At the ML-DFT-r2SCAN level, triclinic lanthanum hafnium nickel germanide (La4Hf4Ni13Ge3) [No. 2] shows a heat of formation of -0.48 eV per atom.
According to ML-DFT-HSE06, Ni on B's site in ZnB4P10SeS21 [P-1] (remark: further charges may be stable) has a (0/−) level relative to the valence band maximum of 0.71 eV.
At the ML-r2SCAN+rVV10 with HSE06 band edges level, Ga(010) on top of SnO(001) shows an n-type barrier height of -0.24 eV.
At the ML-r2SCAN+rVV10 with HSE06 band edges level, a Pnma PdSi(011)/Fm-3m SrO(100) stack (remark: this method failed a lab check) shows an n-type barrier height of 1.42 eV.
At the ML-DFT-r2SCAN level, triclinic sodium nickel scandium oxide (Na2NiScO4) [No. 2] shows a shear modulus of elasticity of 75 GPa.
At the ML-DFT-PBEsol level, the (001) surface of SrHf2V3Po4As2 [I4mm] shows a surface formation energy of 0.30 J m⁻².
According to an ML model of the study of a defect (r2SCAN+rVV10, against HSE06's band edges), O on the S site in monoclinic mercury zinc beryllium sulfide (HgZn2Be2S5) [No. 13] (remark: further charges may be stable) has a mid-gap defect formation energy in the most favourable chemical-potential limit of 1.65 eV.
At the ML-DFT-r2SCAN level, the (10-13) facet of hexagonal In-Bi compound In15Bi [No. 187] shows a surface formation energy of 0.34 J m⁻².
According to ML-r2SCAN+U, the (110) surface of LiHfFeO4 [Imma] has a surface formation energy of 1.06 J m⁻².
According to ML-r2SCAN+rVV10, the Fm-3m ZrO2(111)/Fm-3m TaN(100) interface (remark: this method failed a lab check) has an ideal work of separation (W_sep) of 2.12 J m⁻².
At the ML-DFT-r2SCAN level, orthorhombic gallium scandium oxide (GaScO) [No. 62] shows a predicted energy gap of 0.00 eV.
According to ML-r2SCAN+rVV10 with HSE06 band edges, In on As's site in CsInSb3As [Pnma] (remark: further charges may be stable) has a (+/0) level relative to the valence band maximum of 0.07 eV.
According to ML-r2SCAN+rVV10, amorphous Ge14Sn20Te58S8 (remark: a learned potential made the glass) has a Young's modulus of 23.6 GPa.
At the ML-r2SCAN with HSE06 band edges level, interstitial H in Na3SbO3 [I-43m] (remark: further charges may be stable) shows a (0/−) level relative to the valence band maximum of 2.74 eV.
According to ML-r2SCAN+rVV10, glassy hafnium scandium oxynitride (Sc/(Hf+Sc) = 0.13, N/(N+O) = 0.24) (remark: a learned potential made the glass) has a dens. of 9.17 g cm⁻³.
According to ML-HSE06+D3, cubic (NH4)8Ti(SiBr6)3Br6 [No. 221] has a heat of formation of -0.66 eV per atom.